Rb2Pu3AgF15 (space group Pc) | ML-r²SCAN | ρ 6.12 g/cm^3
Cl$_{48}$Se$_7$Te (space group Im-3m) | ML-rev-vdW-DF2 | ρ 2.38 g/cm^3
Ag$_{10}$Au$_9$In$_2$Sc (space group P-6m2) | ML-r²SCAN | ρ 13.2 g/cm^3
KCuHgZrO4 (space group P2/m) | ML-HSE06 | ρ 5.77 g/cm^3
Mn2CoSi (space group F-43m) | ML-r²SCAN | ρ 7.11 g/cm^3
Hf$_2$Rh$_3$Sm (space group P4/mmm) | ML-r²SCAN | ρ 12.2 g/cm^3
Au$_2$KNi$_4$Sc$_6$Sn$_4$ (space group Pmmm) | ML-r²SCAN+rVV10 | ρ 6.84 g/cm^3
ZrGa4Au3 (space group I4/mmm) | ML-r²SCAN | ρ 10.9 g/cm^3